Compound	Space group	Case	Functional	Remark	Result
Sc4TlSi9S3N	Cmmm	-	ML-r2SCAN+rVV10	-	formation energy from the elements -0.86 eV atom⁻¹
Cu2MgSiTeSe3	Cm	copper vacancy (V_Cu) diffusion, ion charge: 1, path: the easiest	ML-r2SCAN on a learned potential's paths	-	diffusion energy barrier 0.75 eV
LiAlSiS4	P-42c	-	ML-r2SCAN+rVV10	-	bulk modulus B 34.9 GPa
MnNbCu2W2O12(001) slab	C2/m	-	ML-r2SCAN+U	-	specific surface energy 0.67 J m⁻²
Pd3Au2Al2	C2/m	-	ML-r²SCAN	-	Drude plasma frequency 6.22 eV
LaCu2ZnGa	I-4m2	(112) surface	ML-r²SCAN	-	work function φ 3.64 eV
RaSr2Y6O12	P-6	V_O^0, μ_O at the O-rich limit	ML-r²SCAN	-	formation energy E_f 6.63 eV
Im-3m Cs (110) on a P-3m1 CaO2H2 (0001) substrate	-	-	ML-r2SCAN+rVV10 with HSE06 band edges	this method failed a lab check	Schottky barrier to the conduction band 1.08 eV